Machine-learning estimates, not calculations

[ML-estimated r²SCAN+rVV10] Pm-3n Nb3Ge(111) on P63/mmc InSe(0001) (remark: this method failed a lab check: work of separation): work of separation = 2 J/m²
[ML-estimated r²SCAN+rVV10] Ba3TiS5 (001) [I4/mcm]/AgIn5Se8 (001) [P-42m]: work of separation = 0.6 J/m²
[ML-estimated r²SCAN+rVV10] ScAs (100) [Fm-3m]/SnSe (010) [Cmcm] (remark: this method failed a lab check: work of separation): work of separation = 0.5 J/m²
[ML-estimated r²SCAN+rVV10] YOF (0001) [R-3m]/BeO (11-20) [P6_3mc]: work of separation = 0.9 J/m²
[ML-estimated r²SCAN+rVV10] interface between Tl (0001) and Ta-ended ε-Fe2N-structured Ta2N (10−11) (remark: this method has passed no lab check, and failed one on pairs that react): work of separation = 2.4 J/m²
[ML-estimated r²SCAN+rVV10] Pd(111) on ZrC(001) (rock salt structure) (remark: this method has passed no lab check, and failed one on pairs that react): work of separation = 3.2 J/m²
[ML-estimated r²SCAN+rVV10] CuNbO3 (110) [C2/m]/BaZnOS (110) [Cmcm]: work of separation = 1.8 J/m²
[ML-estimated r²SCAN+rVV10] P21/c Pt5Se4(001) on P4132 Mo3Al2C(100): work of separation = 2.5 J/m²